formula & space group & functional & SOC-corrected cohesive energy [eV per atom] \\
\hline
Pa3Si2SnCl18 & No. 7 & ML-r2SCAN+rVV10 & 4.02 \\
TlBiW2O8 & No. 15 & ML-r2SCAN+rVV10 & 5.49 \\
Y8BiTe4AsP2 & No. 10 & ML-r2SCAN+rVV10 & 5.15 \\
Ti2H2N8O3Pb & No. 15 & ML-r2SCAN+rVV10 & 4.83 \\
Zn3Pt3Al2 & No. 193 & ML-r²SCAN & 4.04 \\
IrAu4Mg & No. 2 & ML-r²SCAN & 3.87 \\
SrY4Hf2In2Cu3O5 & No. 38 & ML-r²SCAN & 5.67 \\
LuMg6GaAg15Ge6 & No. 21 & ML-r²SCAN & 3.00 \\
LiIO2F2 & No. 63 & ML-r2SCAN+rVV10 & 3.32 \\
KCuZrTeO2 & No. 63 & ML-r2SCAN+rVV10 & 5.13 \\
Y3MgPdAu5 & No. 44 & ML-r²SCAN & 4.44 \\
ScZrAuIn & P4mm & ML-r²SCAN & 4.45 \\
Ba18Sc3Nb3AlAu5 & R-3 & ML-r²SCAN & 3.10 \\
Au3Si & No. 59 & ML-r²SCAN & 3.75 \\
IrSi3As8 & No. 148 & ML-r²SCAN & 3.78 \\
FeIn2SiSe6 & No. 15 & ML-r2SCAN+rVV10 & 3.54 \\
Zr3Ga17Cu4Ir & P21 & ML-r²SCAN & 3.75 \\
SrCa2Ga9 & No. 123 & ML-r²SCAN & 2.90 \\
Y2CuGa3 & No. 69 & ML-r²SCAN & 4.07 \\
Ga24TiSi5O48 & No. 10 & ML-r²SCAN & 5.21 \\
Tm2NiCu3In2 & No. 123 & ML-r²SCAN & 3.97 \\
Sc4O2AgSn & No. 166 & ML-r²SCAN & 5.24 \\
Sr3Ca2Sb3 & No. 193 & ML-r2SCAN+rVV10 & 3.53 \\
Ba18La2Sb3Pt6I11 & No. 59 & ML-r2SCAN+rVV10 & 4.10 \\
CsLaPo2 & P63/mmc & ML-r2SCAN+rVV10 & 3.50 \\
Cs3GeTe3 & No. 14 & ML-r2SCAN+rVV10 & 2.85 \\
PtSc5 & No. 42 & ML-r²SCAN & 4.68 \\
Ca11InGa3Ag5 & P-3m1 & ML-r²SCAN & 2.74 \\
Cs9Yb3Zr10Te9O42 & No. 99 & ML-r²SCAN & 5.27 \\
Ba2SiPo2S2 & No. 11 & ML-r2SCAN+rVV10 & 4.11 \\
MgFe8Te2 & No. 156 & ML-r²SCAN & 3.83 \\
LaIrZn4In2 & No. 107 & ML-r²SCAN & 2.93 \\